Learned estimates of DFT results for materials that may not exist.

ML-DFT-r2SCAN gives Sc8MnZn2 (space group C2/m) a ρ·λ of 42.2 ×10⁻¹⁶ Ω m². ML-DFT-r2SCAN gives orthorhombic Al2MnSc8 (space group I2_12_12_1, orthorhombic) a volume-normalised absorption cross-section of a small spherical particle in water over 400–700 nm of 18.5 μm²/μm³. ML-r2SCAN+rVV10 gives orthorhombic TiCa2O4 (space group Imma, orthorhombic) a magnetic moment per atom of 0.000 μ_B/atom. ML-DFT-r2SCAN predicts that tetragonal Ti2Y2O5S2 (space group I4/mmm, tetragonal) (T = 300 K) has a four-phonon scattering as a percentage of all scattering of heat-carrying phonons of 7.2. ML-DFT-r2SCAN gives amorphous Y48Si52 (at.%) (remark: a learned potential made the glass) a mean coordination of 10.6. ML-r2SCAN+rVV10 predicts that orthorhombic FeSe2(010) covered by trigonal La2O3(0001) has an interface dipole barrier of -0.82 eV. ML-DFT-r2SCAN predicts that Gd3PdO6 (space group R-3) (at 300 K) has a heat-carrier mean free path (median) of 84 nm. ML-DFT-r2SCAN predicts that Ti6GaCo5 (space group Cmmm) has a ħω_p (max) of 3.01 eV.